## sodium lithium arsenide Na3Li3As2 (space group P-3m1, #164), V_Na center
ML-HSE06 results
remark: further charges may be stable
E(0/−) - E_VBM: 0.1 eV

## Sc3CoC4/6H-SiC(0001) metal-semiconductor junction
ML-r2SCAN results
energy per unit interface area: 1.5 J/m^2

## BaSiGa (space group P63/mmc, #194), (11-24) surface
ML-LDA results
WF: 3.2 eV

## Y-Pd compound Y3Pd2 (space group P4/mbm, #127)
ML-r2SCAN+rVV10 results
formation energy per atom: -0.7 eV per atom

## Cd2In2Ga2Ag2S9 (space group P21/m)
ML-G0W0 with spin-orbit coupling results
predicted bandgap energy: 2.2 eV

## lanthanum copper silicide LaCu2Si2 (space group P21/m, #11), (10-2) surface
ML-r2SCAN results
WF: 3.4 eV

## barium lanthanum tin oxide Ba3La10SnO20 (space group R-3c, #167)
ML-r2SCAN results
bulk modulus K: 106 GPa

## Sn0.125Ge0.875–AlP0.1875As0.8125 heterointerface grown on Si0.03125Ge0.96875(001)
ML-HSE06 + spin-orbit coupling results
remark: this method failed a lab check
VBO (Ge0.875Sn0.125 relative to AlAs0.8125P0.1875): 1.5 eV